According to ML-r2SCAN+rVV10, a (211) slab of cubic Ni2FeS4 (Fd-3m) has a work function of 5.72 eV. According to ML-r2SCAN with HSE06 band edges, H in an interstitial position in orthorhombic MgAl2S4 (Pnma) (Δμ at the growth limit of lowest defect ΔHf) (remark: further charges may be stable) has a formation energy for EF in the middle of the band gap of 1.68 eV. At the ML-r2SCAN level, a-Ti0.5Al0.26Lu0.24O1.75 (remark: a learned potential made the glass) shows a zero-frequency dielectric constant of 18.7. At the ML-r2SCAN with HSE06 band edges level, F incorporated on the Si sublattice in monoclinic NaSi (C2/c) (Δμ at the growth limit of lowest defect ΔHf) (remark: further charges may be stable) shows a formation energy for EF in the middle of the band gap of 1.69 eV. At the ML-r2SCAN level, orthorhombic Cs2Cr3Te4 (Cccm) (300 K) shows a kL (no isotope scattering) of 0.70 W/m·K. At the ML-r2SCAN level, orthorhombic Ga5P3Se3 (Pmm2) shows an effective hole mass of 0.73 m0. According to ML-HSE06, SrSm2O4 (P4/n) (remark: 4f levels left out) has an estimated band-gap energy of 4.97 eV. According to ML-r2SCAN, an isolated Ti solute atom in hexagonal Ag (P6_3/mmc) has a dissolution energy from the elemental solute of 0.63 eV. According to ML-PBEsol, tetragonal AlCu2Au (P4/mmm) has an electron-phonon resistivity at 300 K of 5.6 μΩ cm. According to ML-HSE06, amorphous Sr62As38 oxynitride with 12% N (remark: a learned potential made the glass) has an estimated band gap (tail states included) of 3.92 eV. At the ML-r2SCAN+U level, monoclinic MgCoO3 (P2_1/m) shows a formation enthalpy of -1.74 eV per atom. At the ML-HSE06 level, CeCl3F (C2/m) shows an estimated band-gap energy of 2.14 eV.